About these data: all values are estimated by a machine-learned model of the named method and are neither calculated nor measured. Some random noise has been added.

Property: segregation energy per dopant atom; system: one Mg atom in place of a host Si atom at the junction of Au5Sn (relaxed from COD 1510571) and SiGe(110) (remark: an idealized interface); estimated r2SCAN value: -1.66 eV.
Here the relaxed adhesion energy (work per area to split the interface, minimized over which surface keeps the impurity) for a film of Ru(0001) on α-cristobalite-type SiO2(101) with Cl at 12.2 atoms per nm² at the interface (remark: not checked against measurements) is given by estimated r2SCAN as 0.00 J/m2.
For an overlayer of Sn(100) on rock salt-type SrO(110) with O at a dose of 7.1e14 cm^-2 at the buried interface (remark: not checked against measurements), the estimated r2SCAN film-substrate work of separation (including relaxation, with the impurity remaining on the surface where it is more stable) is 1.8 J/m².
Based on estimated r2SCAN+rVV10, the relaxed adhesion energy (work per area to split the interface, minimized over which surface keeps the impurity) for the Pb(001)/WSi2(110) (molybdenum disilicide structure) junction incorporating N at a dose of 1.1e15 cm^-2 (remark: this method has passed no lab check, and failed one on pairs that react) is estimated at 0.64 J/m².
Estimated r2SCAN work of separation after relaxation for VN(110) (rock salt structure) covered first with C impurities at 4.9e14 cm⁻² and then with Cu(001) (remark: not checked against measurements): about 2.13 J/m².
Question: For SiGe (F-43m) with a single Zr atom replacing Si sitting right next to La occupying one Si site, what is the pair stabilization energy (energy saved by combining two neutral defects into a neutral complex) in estimated HSE06? Answer: 1.7 eV.
